compound; space group; case; theory; result
ZnLi2GeS4; Pmn2_1; temp. 300 K; ML-r²SCAN; isotopically pure κ_ph 9.5 W/mK
UPb2K3S6; C2/m; temperature: 300; ML-r²SCAN+rVV10; r2SCAN-BTE orientationally averaged lattice thermal conductivity at 300 K in the isotopically pure limit 1.41 W/mK
Al2Er4O9; P2_1/c; -; ML-r²SCAN; r2SCAN-BTE orientationally averaged lattice thermal conductivity at 300 K in the isotopically pure limit 2.28 W/mK
NaSbAu3F14; P2_1/m; temp. 300 K; ML-r²SCAN; isotopically pure κ_ph 0.82 W/mK
barium tritelluride; P-42_1m; temp. 300 K; ML-r²SCAN; isotopically pure κ_ph 0.71 W/mK
BeAg2SiSe4; Pmn2_1; -; ML-r²SCAN+rVV10; r2SCAN-BTE orientationally averaged lattice thermal conductivity at 300 K in the isotopically pure limit 0.92 W/mK
K3CuO2; Ibam; temperature: 300; ML-r²SCAN; r2SCAN-BTE orientationally averaged lattice thermal conductivity at 300 K in the isotopically pure limit 1.68 W/mK
Sr6ScBiO8F2; P21; -; ML-r²SCAN; r2SCAN-BTE orientationally averaged lattice thermal conductivity at 300 K in the isotopically pure limit 1.86 W/mK
AgCrSe2F4; P-1; temp. 300 K; ML-r²SCAN+U+rVV10; isotopically pure κ_ph 2.26 W/mK
Ga3AgP2Te2; P-4m2; -; ML-r²SCAN+rVV10; r2SCAN-BTE orientationally averaged lattice thermal conductivity at 300 K in the isotopically pure limit 2.58 W/mK
BaK2Se2; R-3m; temperature: 300; ML-r²SCAN+rVV10; r2SCAN-BTE orientationally averaged lattice thermal conductivity at 300 K in the isotopically pure limit 2.36 W/mK
Ta3Li3Ge2CO15; P2_1/c; temp. 300 K; ML-r²SCAN; isotopically pure κ_ph 3.8 W/mK